Estimated by a model fitted to DFT

With ML-HSE06, we obtain for interstitial Cr with charge +2 in SiC (P63mc) (4H) a migration enthalpy of 3.07 eV.

With estimated HSE06, we obtain for the Sn-on-Si substitution next to the C_Hf substitutional defect in hafnon, HfSiO4 a binding energy (attraction positive) for C_Hf(-2) + Sn_Si(-2) → C_Hf–Sn_Si(-4) of 1.34 eV.